ML estimates for materials that may not exist

Compound, Space group, Functional, Imaginary part of the interband dielectric function at 0.5 eV
Au₉Sn₄Sr₈U₉, P-4m2, ML-r²SCAN, 42.3